Estimated by a model fitted to DFT

4H-SiC (P63mc), Bi on Si's site next to vanadium (V, which isn't a vacancy) on Si's site / ML-predicted HSE06 / binding energy of the complex for E_F at midgap (> 0 is attractive) 0.27 eV
sapphire (Al₂O₃), (Li_{Al}–Zr_{Al}) defect complex / estimated HSE06 / binding energy of the complex for Li_{Al}²⁻ + Zr_{Al}⁺ → (Li_{Al}–Zr_{Al})⁻ (> 0 is attractive) 1.32 eV
beta-Ga2O3 (C2/m), Al on Ga's site next to N on O's site / ML-predicted HSE06 / binding energy of the complex for Al_{Ga}⁰ + N_{O}⁴⁺ + h⁺ → (Al_{Ga}–N_{O})⁵⁺ (> 0 is attractive) -0.53 eV
low quartz (SiO₂), (As_{Si}–Hf_{Si}) defect complex / estimated HSE06 / binding energy of the complex for neutral pair from neutral constituents (> 0 is attractive) 0.35 eV
ferroelectric orthorhombic HfO₂, (Na_{Hf}–Naᵢ) defect complex / ML-predicted HSE06 / binding energy of the complex for neutral pair from neutral constituents (> 0 is attractive) 5.43 eV
monoclinic ZrO₂ (P2₁/c, No. 14), Ti diffusing interstitially, q = 0 / surrogate HSE06 / migration barrier 2.36 eV
c-Si, (Ag_{Si}–P_{Si}) defect complex / surrogate HSE06 / binding energy of the complex for neutral pair from neutral constituents (> 0 is attractive) 1.51 eV
cubic diamond (C), (S_{C}–Liᵢ) defect complex / ML-predicted HSE06 / binding energy of the complex for S_{C}⁺ + Liᵢ⁺ → (S_{C}–Liᵢ)²⁺ (> 0 is attractive) -0.36 eV